Machine-learning estimates, not calculations

polar orthorhombic HfO2, interstitial Te diffusion, +2 charge state by surrogate HSE => migration barrier 1.73 eV
rutile TiO2 in P42/mnm, Zn on Ti's site next to Zr on Ti's site by estimated HSE (remark: shallow levels aren't counted) => charge-state transition level (+/0) referenced to the VBM 0.26 eV
cubic Y2O3, Mg_Y-Si_Y complex by estimated HSE (remark: shallow levels aren't counted) => charge-state transition level (+/0) referenced to the VBM 1.13 eV
c-Si, Pd_Si-Mn_i complex by ML-estimated HSE (remark: shallow levels aren't counted) => charge-state transition level (0/-) referenced to the VBM 0.99 eV
Ge-I, S_Ge-O_i complex by surrogate HSE => E_bind (isolated defects minus complex) for neutral pair from neutral constituents 0.62 eV
zinc-blende GaAs in #216, Hf_Ga-Y_Ga complex by estimated HSE => E_bind (isolated defects minus complex) for (Hf_Ga-Y_Ga)⁺ formed from Hf_Ga⁺ + Y_Ga⁰ 0.02 eV
ordered ferroelectric Hf0.5Zr0.5O2, interstitial Te diffusion, -2 charge state by ML-r²SCAN => migration barrier 1.21 eV
romarchite (SnO), Al_Sn-Be_i complex by ML-HSE => E_bind (isolated defects minus complex) for neutral pair from neutral constituents 1.28 eV
3C-SiC, interstitial Bi diffusion, +5 charge state by ML-r²SCAN => migration barrier 4.69 eV
MgO in #225, Li_Mg-Nb_Mg complex by ML-estimated HSE (remark: shallow levels aren't counted) => charge-state transition level (+/0) referenced to the VBM 4.11 eV
zircon-type ZrSiO4, interstitial In diffusion, +3 charge state by surrogate HSE => migration barrier 0.43 eV
zinc-blende ZnS, Li_Zn-Ti_Zn complex by ML-estimated HSE (remark: shallow levels aren't counted) => charge-state transition level (0/-) referenced to the VBM 2.56 eV
monoclinic ZrO2 in P21/c, Nb on Zr's site next to Ti on Zr's site by ML-estimated HSE (remark: shallow levels aren't counted) => charge-state transition level (+/0) referenced to the VBM 3.52 eV
AlN in P63mc, Mn migration by the interstitial mechanism, wurtzite, charge 0 by estimated HSE => migration barrier 1.07 eV
bixbyite In2O3 in Ia-3, interstitial In next to interstitial Ni by ML-predicted HSE => E_bind (isolated defects minus complex) for (In_i-Ni_i)³⁺ formed from In_i³⁺ + Ni_i⁰ 0.28 eV
C in Fd-3m, Be on C's site next to interstitial Li by ML-HSE => E_bind (isolated defects minus complex) for (Be_C-Li_i)⁰ formed from Be_C⁻ + Li_i⁺ 2.87 eV